Estimated by a model fitted to DFT

Fe(110)/HfTe<sub>5</sub>(010) interface by estimated r2SCAN+rVV10 -> work of separation 1.38 J/m2
FeP<sub>2</sub>(101)/PdSe<sub>2</sub>(001) interface by estimated r2SCAN+rVV10 -> work of separation 1.37 J/m2
LiTl(100)/Ta<sub>3</sub>Al<sub>2</sub>C(100) interface by estimated r2SCAN+rVV10 -> work of separation 2.15 J/m2
I4/mcm Mo5Si3(110) on Im-3m Nb(110) by estimated r2SCAN+rVV10 -> work of separation 4.41 J/m2
ZrS<sub>3</sub>(001)/Rb<sub>2</sub>PbCl<sub>6</sub>(110) interface by estimated r2SCAN+rVV10 -> work of separation 0.19 J/m2
Cmmm Ta5B6(010) on P63/mmc MoS2(0001) by estimated r2SCAN+rVV10 (remark: this method failed a lab check: work of separation) -> work of separation 0.46 J/m2
ScGe<sub>2</sub>(021)/TmMg(100) interface by estimated r2SCAN+rVV10 -> work of separation 2.91 J/m2
I41md TaAs(101) on P4/mmm CoPt(101) by estimated r2SCAN+rVV10 -> work of separation 3.21 J/m2
Fd-3m SrPd2(110) on Pm-3m TmIn3(110) by estimated r2SCAN+rVV10 -> work of separation 2.62 J/m2
Nb<sub>3</sub>Si<sub>2</sub>(100)/Ho(10-10) interface by estimated r2SCAN+rVV10 -> work of separation 3.36 J/m2
LiH(100)/KTbS<sub>2</sub>(0001) interface by estimated r2SCAN+rVV10 -> work of separation 0.15 J/m2
MoB<sub>2</sub>(01−12) covered by Ba(110) by estimated r2SCAN+rVV10 (remark: this method has passed no lab check, and failed one on pairs that react) -> work of separation 2.2 J/m2